Estimates for ideal, clean interfaces

Crystal, Method, Remark, Work of separation [J/m²]
Co2FeAl(111) (Fm-3m)/RbBr(110) (Fm-3m), surrogate r²SCAN+rVV10, this method failed a lab check: work of separation, 0.46
TmAu(110) (Pm-3m)/Ba2Nb5O9(001) (P4/mmm), surrogate r²SCAN+rVV10, -, 1.82